Output of a DFT surrogate for possibly hypothetical materials:

ML-r2SCAN run on Cu3Au3Zn (space group P6_3/m, #176) finished: solar energy absorption of an opaque layer = 21.0 %
ML-r2SCAN with spin–orbit coupling run on BTaSe4 (space group I4_1/a, #88) finished: CB spin-splitting coefficient α = 0.0000 eV Å
ML-HSE06 run on AgMnTeO6 (space group Cc) finished: optical anisotropy Δn = 0.399
ML-r2SCAN shifted to the HSE06 gap run on YCrBO6 (space group P21) finished: Δn(λ → ∞) = 0.075
ML-r2SCAN+rVV10 run on CdAl4S7 (space group Pmn2_1, #31), at 300 K finished: coherence contribution to lattice thermal conductivity in percent = 6.0
ML-r2SCAN run on La2Pt4AuIn3 (space group P-4m2, #115) finished: position of the reflectivity dip = 467 nm
ML-r2SCAN run on Ag2AuGa5 (space group C2/m, #12) finished: width of the energy range where the principal components of Re ε differ in sign = 0.000 eV
ML-r2SCAN+rVV10 run on Ag2ZnCoS3 (space group P63/mmc) finished: R at λ = 550 nm = 30.5 %
ML-r2SCAN run on V3P (space group Cmcm, #63) finished: width of the energy range where the principal components of Re ε differ in sign = 0.000 eV
ML-r2SCAN with spin–orbit coupling run on FrK2CaF5 (space group P4/mbm, #127) finished: CB spin-splitting coefficient α = 0.0000 eV Å
ML-HSE06, of the electrons alone, at long wavelengths run on ZrSn7O16 (space group Immm, #71) finished: optical anisotropy Δn = 0.090
ML-r2SCAN run on SnCu3Ti2S5 (space group P-6m2, #187) finished: volume magnetization μ_0M = 0.020 T